Surrogate-model predictions

According to ML-r²SCAN+rVV10, I4/mcm Hf2Ge(101) on R-3m Th3N4(0001) (remark: this method failed a lab check: work of separation) has a work of separation of 2.23 J/m².
According to ML-r²SCAN+rVV10, a ScS (100) [Fm-3m]/Cd (0001) [P63/mmc] junction has a work of separation of 0.72 J/m².
According to ML-r²SCAN+rVV10, a K (110) [Im-3m]/Pt (111) [Fm-3m] junction has a work of separation of 1.8 J/m².
According to ML-r²SCAN+rVV10, a Ca (111) [Fm-3m]/LiCoO2 (10-14) [R-3m] junction (remark: this method failed a lab check: work of separation) has a work of separation of 2.03 J/m².
According to ML-r²SCAN+rVV10, I4/m Hf5Te4(110) on R-3m Sb2Te3(0001) (remark: this method failed a lab check: work of separation) has a work of separation of 0.61 J/m².
According to ML-r²SCAN+rVV10, a SiSe2 (110) [Ibam]/AlAs (110) [F-43m] junction has a work of separation of 0.26 J/m².
According to ML-r²SCAN+rVV10, a NiS (11-20) [R3m]/ScGe (001) [Cmcm] junction has a work of separation of 2.06 J/m².
At the ML-r²SCAN+rVV10 level, a Cr2O3 (01-12) [R-3c]/MgTa2O6 (101) [P42/mnm] junction shows a work of separation of 1.48 J/m².
At the ML-r²SCAN+rVV10 level, R-3 BaSnF6(11-20) on I4/mmm Ca4P2O(001) shows a work of separation of 0.51 J/m².
At the ML-r²SCAN+rVV10 level, R-3m Ti8C5(01-15) on Im-3m Na(111) shows a work of separation of 1.14 J/m².
At the ML-r²SCAN+rVV10 level, a Ti (0001) [P63/mmc]/CaMg2N2 (0001) [P-3m1] junction (remark: this method failed a lab check: work of separation) shows a work of separation of 1.67 J/m².
According to ML-r²SCAN+rVV10, Ba (110) deposited on Y-terminated aluminium diboride-structured YB2 (0001) (remark: this method has passed no lab check, and failed one on pairs that react) has a work of separation of 1.14 J/m².
At the ML-r²SCAN+rVV10 level, Al (111) deposited on B-terminated rhenium diboride-structured ReB2 (0001) (remark: this method has passed no lab check, and failed one on pairs that react) shows a work of separation of 1.96 J/m².
According to ML-r²SCAN+rVV10, a NdPt2 (110) [Fd-3m]/YRh2 (100) [Fd-3m] junction has a work of separation of 3.56 J/m².
At the ML-r²SCAN+rVV10 level, La (001) deposited on tungsten carbide-structured MoC (10−10) (remark: this method has passed no lab check, and failed one on pairs that react) shows a work of separation of 3.63 J/m².
According to ML-r²SCAN+rVV10, a RuB2 (001) [Pmmn]/Sr2Sn (001) [Pnma] junction (remark: this method failed a lab check: work of separation) has a work of separation of 2.24 J/m².
According to ML-r²SCAN+rVV10, F-43m InSb(110) on P-3m1 MgBr2(0001) has a work of separation of 0.15 J/m².
At the ML-r²SCAN+rVV10 level, a PtS2 (0001) [P-3m1]/SrIn2P2 (0001) [P63/mmc] junction shows a work of separation of 0.93 J/m².
According to ML-r²SCAN+rVV10, Pm-3m Ni3Ge(100) on P212121 ZnO2H2(001) (remark: this method failed a lab check: work of separation) has a work of separation of 1.69 J/m².
At the ML-r²SCAN+rVV10 level, I-43d Y2C3(100) on Fm-3m KF(100) (remark: this method failed a lab check: work of separation) shows a work of separation of 0.62 J/m².
According to ML-r²SCAN+rVV10, a HfGe2 (010) [Cmcm]/TbMg (100) [Pm-3m] junction has a work of separation of 3.24 J/m².
At the ML-r²SCAN+rVV10 level, Fm-3m TaC(100) on Fm-3m K2SnCl6(100) (remark: this method failed a lab check: work of separation) shows a work of separation of 0.39 J/m².
According to ML-r²SCAN+rVV10, a GeAsSe (001) [Pnna]/Ba2ZrS4 (001) [I4/mmm] junction has a work of separation of 0.32 J/m².
According to ML-r²SCAN+rVV10, a Cd (0001) [P63/mmc]/Ta2Se (001) [P4/nmm] junction has a work of separation of 0.56 J/m².
At the ML-r²SCAN+rVV10 level, a ZnO (11-20) [P63mc]/SrSnO3 (001) [Pnma] junction shows a work of separation of 1.42 J/m².
At the ML-r²SCAN+rVV10 level, Ca (001) deposited on FeB-structured TiSi (001) (remark: this method has passed no lab check, and failed one on pairs that react) shows a work of separation of 1.81 J/m².
At the ML-r²SCAN+rVV10 level, a Pt2B (0001) [P63/mmc]/Au (110) [Fm-3m] junction shows a work of separation of 2.92 J/m².
According to ML-r²SCAN+rVV10, a RuO2 (101) [P42/mnm]/LiC (011) [Immm] junction (remark: this method failed a lab check: work of separation) has a work of separation of 1.72 J/m².
According to ML-r²SCAN+rVV10, a TiB (001) [Pnma]/Al (110) [Fm-3m] junction has a work of separation of 3.37 J/m².
According to ML-r²SCAN+rVV10, a Xe (100) [Fm-3m]/BaO2 (001) [I4/mmm] junction has a work of separation of 0.18 J/m².
At the ML-r²SCAN+rVV10 level, a CrB (010) [Cmcm]/BaSe (100) [Fm-3m] junction (remark: this method failed a lab check: work of separation) shows a work of separation of 1.32 J/m².
According to ML-r²SCAN+rVV10, Pmmn Ag3Sn(001) on Cmcm Hf3AlN(001) has a work of separation of 2.32 J/m².